cubic Y7ThN8 (#225), neutral N vacancy, N-rich conditions by ML-r2SCAN => E_form 4.08 eV
Sr3ZrSi2Te3Se5 (C2/c), neutral Se vacancy, Se-rich by ML-r2SCAN => E_form 2.96 eV
Au3PTe4 (Pmn21), neutral Au vacancy, Au-rich by ML-r2SCAN => E_form 0.24 eV
tetragonal Mg2Cu3 (#129), neutral Mg vacancy, Mg-rich conditions by ML-r2SCAN => E_form 1.11 eV